# Properties predicted by machine learning for materials that may not exist (not simulated directly)

Calculations on Mn2IrS4 in P4122 with ML-G0W0 with spin-orbit coupling yield an estimated bandgap of 1.0 eV.

Calculations on Rb₅Cl₂F₃ in C2/m with ML-hybrid DFT (HSE06) yield an estimated bandgap of 6.5 eV.

With ML-G0W0 with spin-orbit coupling, we obtain for YRhO₃ in Pnma an estimated bandgap of 2.1 eV.

Calculations on Ba₂ZrSnO₆ in Fm3̄m with ML-hybrid DFT (HSE06) yield an estimated bandgap of 5.8 eV.

With ML-GW (G₀W₀@r²SCAN), we obtain for K2AgO(VO3) in Pca21 an estimated bandgap of 4.7 eV.

Calculations on C₂₈H₂₈O₂P₂ in P1̄ with ML-hybrid DFT (HSE06) yield an estimated bandgap of 4.1 eV.

With ML-hybrid DFT (HSE06), we obtain for Zr₄WO₁₁ in P1̄ an estimated bandgap of 4.3 eV.

With ML-hybrid DFT (HSE06), we obtain for Mg2InVN4 in I-42m an estimated bandgap of 2.9 eV.

With ML-hybrid DFT (HSE06), we obtain for Be₂CdTeSe₂ in P6₃mc an estimated bandgap of 2.7 eV.

Calculations on CsAgB2Cl8 in P-3 with ML-hybrid DFT (HSE06) yield an estimated bandgap of 5.8 eV.

With ML-hybrid DFT (HSE06), we obtain for Al₃Sn₄NiO₁₂ in P3m1 an estimated bandgap of 0.3 eV.

With ML-hybrid DFT (HSE06), we obtain for BaVAsO in P6₃mc an estimated bandgap of 0.4 eV.

With ML-hybrid DFT (HSE06), we obtain for CdSiO₃ in Pna2₁ an estimated bandgap of 4.3 eV.

Calculations on Hf₂Ga₂Ge₂As₇ in I4₁/amd with ML-hybrid DFT (HSE06) yield an estimated bandgap of 0.0 eV.

Calculations on RbCl·H2O in Pmm2 with ML-hybrid DFT (HSE06) yield an estimated bandgap of 6.3 eV.

With ML-hybrid DFT (HSE06), we obtain for Fe₃Cu₃P₂N₄O₂₄ in P2₁ an estimated bandgap of 3.2 eV.